| Crystal | Theory | Remark | Work of separation [J/m²] |
|---|---|---|---|
| I4/mmm Rb2HgO2(001)/Pcca BiGaO3(100) interface | ML-r²SCAN+rVV10 | this method failed a lab check | 0.51 |
| Fd-3m Fe3O4(111) on F-43m GaSb(111)A, fit 3 | ML-r²SCAN+rVV10 | this method failed a lab check | 1.39 |